# Estimates from a network trained on simulations for known or invented materials

| crystal | space group | functional | static εr |
|---|---|---|---|
| Sr₂₄HfSn₃O₃₂ | Pm3̄m | ML-HSE06 hybrid DFT | 15.2 |
| sanbornite (barium disilicate) | - | ML-r2SCAN meta-GGA | 7.5 |
| Na₂Pb₂Ge₂O₇ | P1̄ | ML-r2SCAN meta-GGA | 12.3 |
| CuMg₂InSe₄ | Pmn2₁ | ML-r²SCAN and PBEsol+U | 9.3 |
| Ca6As2PCl3 | C2/m | ML-r²SCAN+rVV10 and PBEsol+U | 12.7 |
| BiAgSe₂ | P3m1 | ML-r2SCAN meta-GGA | 56.8 |
| FeSeF7 | R3c | ML-r²SCAN+U and HSE06 | 7.0 |
| ScCd6In3Te9Se3 | C2 | ML-r²SCAN and r²SCAN+rVV10 | 10.8 |
| MoOs₂Cl₉ | P3 | ML-PBEsol+U | 6.12 |
| Ag(NH₃)I | P2₁/m | ML-r²SCAN and r²SCAN+rVV10 | 6.9 |
| Li₂SnP₃ | Cc | ML-r²SCAN and r²SCAN+rVV10 | 12.2 |
| LaAu(CO₃)₂ | C2/c | ML-r2SCAN meta-GGA | 8.4 |
| Ni₃Se₂S₂O₁₀F₂ | P2₁/m | ML-r²SCAN+U and HSE06 | 6.23 |
| InSi₃S₉ | I4₁md | ML-r²SCAN and r²SCAN+rVV10 | 5.67 |
| Cs2Ga2HgB2S6 | P3m1 | ML-r2SCAN meta-GGA | 7.7 |
| ZnGeSb₂ | I4̄2d | ML-r2SCAN meta-GGA | 18.8 |
| Li₁₂ZnHN₅ | P3₂ | ML-r²SCAN and HSE06 | 12.0 |
| Pb4ZrTi3O12 | I4mm | ML-r²SCANh | 72 |
| barium nickel tantalate | Cmmm | ML-r²SCANh | 27.9 |
| Fe₃In₂O₆ | P1̄ | ML-r²SCAN+U, with HSE06's ε∞ | 15.2 |
| CuGaCoO₄ | C222₁ | ML-r²SCAN+U and HSE06 | 10.6 |
| La₇Zn₃Cu₉Te₇S₁₁ | P1̄ | ML-r²SCAN and r²SCAN+rVV10 | 16.8 |
| YAl₃Sn₄O₁₄ | P2₁ | ML-r2SCAN meta-GGA | 13.3 |
| CaNdNiTaTe₆ | P2₁ | ML-r²SCAN+U, with HSE06's ε∞ | 22.8 |
| V₈CrPb₂O₂₁ | I4/mmm | ML-r²SCAN+U and HSE06 | 19.4 |
| MgScFe2O5 | Pmma | ML-r²SCAN+U and HSE06 | 17.3 |
| cesium sulfamate | P2₁/c | ML-r2SCAN meta-GGA | 5.53 |
| BeSi₂C₂ | P3m1 | ML-r2SCAN meta-GGA | 12.3 |
| K₂MgCr₄O₁₄·2H₂O | P1̄ | ML-r2SCAN meta-GGA | 5.94 |
| CuCdSi₃As₅ | P1 | ML-r2SCAN meta-GGA | 14.7 |
| LuAP | Ia3̄ | ML-r2SCAN meta-GGA | 13.4 |
| CoSiNb2O8 | C2/m | ML-r²SCAN+U, with HSE06's ε∞ | 43.1 |